Approximate values from a learned model for materials that may not exist:

[ML-r2SCAN] Fe5Pt6P (space group Immm): energy of formation = -0.3 eV/atom